trigonal Ge2As2Te5(0001) covered by tetragonal Ti5Si4(001) by ML-r2SCAN+rVV10 with HSE06 band edges (remark: this method failed a lab check) => n-type SBH 0.12 eV
orthorhombic In4Se3(010) covered by TiSi2(010) (Fddd) by ML-r2SCAN+rVV10 with HSE06 band edges (remark: this method failed a lab check) => n-type SBH 0.13 eV
orthorhombic Sr3GeO(010) covered by cubic YB12(100) by ML-r2SCAN+rVV10 with HSE06 band edges (remark: this method failed a lab check) => n-type SBH 0.86 eV
cubic TbNiSb(110) covered by hexagonal Re(10-10) by ML-r2SCAN+rVV10 with HSE06 band edges (remark: this method failed a lab check; 4f levels left out) => n-type SBH 0.18 eV